Output of a DFT surrogate for known or invented materials (not first-principles results)

1. amorphous (HfO2)0.63(GeO2)0.37: ML-DFT-r2SCAN (remark: a learned potential made the glass) DC dielectric constant 14.1
2. amorphous Si79Sr21 oxide: ML-DFT-r2SCAN (remark: a learned potential made the glass) DC dielectric constant 5.99
3. amorphous Si13C27O12H48 (2.254 g/cm3): ML-DFT-r2SCAN (remark: a learned potential made the glass) DC dielectric constant 5.16
4. amorphous (SiO2)0.754(La2O3)0.198(SrO)0.048: ML-DFT-r2SCAN (remark: a learned potential made the glass) DC dielectric constant 10.5
5. amorphous (SiO2)0.56(SrO)0.32(CaO)0.12: ML-DFT-r2SCAN (remark: a learned potential made the glass) DC dielectric constant 8.3
6. amorphous Si62Ge34B4 oxide: ML-DFT-r2SCAN (remark: a learned potential made the glass) DC dielectric constant 4.32
7. amorphous Al0.45Zr0.31La0.17Hf0.07O0.742N0.632: ML-DFT-r2SCAN (remark: a learned potential made the glass) DC dielectric constant 19.5
8. amorphous (La2O3)0.457(Nb2O5)0.267(TeO2)0.276: ML-DFT-r2SCAN (remark: a learned potential made the glass) DC dielectric constant 21.5